All values below are estimates from a machine-learned model of what the named method would give, not calculations or measurements. Some random noise has been added.

Surrogate r2SCAN segregation energy for one Bi atom in place of a host Si atom sitting between the ScGa film and the SiGe(110) surface (remark: an idealized interface): -1.5 eV.
Based on surrogate r2SCAN, the bulk-to-interface segregation energy for one N atom in place of a host Ge atom sitting between the PtGa2 (fluorite type) film and the Ge(111) surface (remark: an idealized interface) is estimated at -0.4 eV.
For the segregation energy (energy change on moving the dopant from inside the semiconductor to its most stable interface site) of Ti at an interstitial site at the interface of Si(001) with an overlayer of Zr5Ge3 (remark: an idealized interface), surrogate r2SCAN yields -2.7 eV.
In this work, the dopant segregation energy for the Zr2Si/Ge(001) heterointerface hosting an extra Co atom between lattice sites (remark: an idealized interface) at the surrogate r2SCAN level is -2.6 eV.
The surrogate r2SCAN value of the solute segregation energy (energy with the dopant at its preferred interface site less that with it in the semiconductor) for Mg occupying one Ge site at the boundary between Ge(001) and a film of Re (hcp) (remark: an idealized interface) is -1.9 eV.
What does surrogate r2SCAN give for the interfacial segregation energy of the Te-on-Si substitution at the interface of ZrVSi (relaxed from COD 9008332) on Si(110) (remark: an idealized interface)? about -2.4 eV.
In surrogate r2SCAN, the dopant segregation energy associated with Pt at an interstitial site at the Si(110) face beneath a layer of HfGe2 (remark: an idealized interface) is -2.3 eV.
Here the segregation energy (energy change on moving the dopant from inside the semiconductor to its most stable interface site) for a single Be atom replacing Si at the TiCu2Al/Si(111) interface (remark: an idealized interface) is given by surrogate r2SCAN as about -2.1 eV.
With exchange and correlation described by surrogate r2SCAN, the segregation energy per dopant atom for an interface between ScCo and Si(110) containing substitutional Mg on the Si site (remark: an idealized interface) is -2.8 eV.
Surrogate r2SCAN | the Mg-on-Ge substitution at the TiPt3/Ge(001) interface (remark: an idealized interface) | segregation energy (energy change on moving the dopant from inside the semiconductor to its most stable interface site) | -1.1 eV
Next is a single Ti interstitial placed at the TaPd3-on-Ge(001) interface (remark: an idealized interface), where surrogate r2SCAN puts the bulk-to-interface transfer energy (dopant energy at the best interface site minus that in the semiconductor) at -1.82 eV.
We report the surrogate r2SCAN dopant segregation energy (best interface site relative to the semiconductor interior, negative if the interface is preferred) for the Be-on-Si substitution at the plane of contact between HfGe2 and Si(110) (remark: an idealized interface) as -1.8 eV.
